Learned estimates of DFT results for real and hypothetical materials (not first-principles results):

With ML-r2SCAN+rVV10, we obtain for C14H13IF2N2O2PtS (space group P-1) a predicted least direct gap with spin-orbit coupling of 2.28 eV. Calculations on FrTa(PO4)2 (space group C2/m, No. 12) with ML-HSE06 yield a predicted least direct gap with spin-orbit coupling of 4.96 eV. With ML-r2SCAN+rVV10, we obtain for MgHg2Cd2Te5 (space group I-4m2, No. 119) a predicted least direct gap with spin-orbit coupling of 0.41 eV. Calculations on C10H10AuBr5B2 (space group Ibam, No. 72) with ML-r2SCAN+rVV10 yield a predicted least direct gap with spin-orbit coupling of 1.90 eV. Calculations on LiAgPa2Se6 (space group R3, No. 146) with ML-r²SCAN yield a predicted least direct gap with spin-orbit coupling of 1.08 eV. With ML-r2SCAN+rVV10, we obtain for ScAgTeS (space group Cmm2) a predicted least direct gap with spin-orbit coupling of 0.87 eV. Calculations on TlGaV2O8 (space group P-3m1, No. 164) with ML-r²SCAN yield a predicted least direct gap with spin-orbit coupling of 2.87 eV. Calculations on K4SnSiSe6 (space group P3, No. 143) with ML-r2SCAN+rVV10 yield a predicted least direct gap with spin-orbit coupling of 2.05 eV. Calculations on Ra2SrTi3O9 (space group Cmm2, No. 35) with ML-HSE06 yield a predicted least direct gap with spin-orbit coupling of 3.50 eV. With ML-HSE06, we obtain for Ba5Ga4Te4S7 (space group Imm2) a predicted least direct gap with spin-orbit coupling of 2.00 eV. Calculations on ScMgTlTe3 (space group Cmcm, No. 63) with ML-r2SCAN+rVV10 yield a predicted least direct gap with spin-orbit coupling of 1.22 eV. With ML-HSE06, we obtain for LaCoSnRuO6 (space group P1, No. 1) a predicted least direct gap with spin-orbit coupling of 1.93 eV. Calculations on AlHfF5 (space group Immm, No. 71) with ML-HSE06 yield a predicted least direct gap with spin-orbit coupling of 3.90 eV. Calculations on RbSb2O4 (space group P-1, No. 2) with ML-r2SCAN+rVV10 yield a predicted least direct gap with spin-orbit coupling of 3.05 eV. With ML-HSE06, we obtain for Ga4CaO8 (space group P-1, No. 2) a predicted least direct gap with spin-orbit coupling of 4.48 eV. With ML-HSE06, we obtain for BaZrTeO6 (space group P312, No. 149) a predicted least direct gap with spin-orbit coupling of 4.54 eV.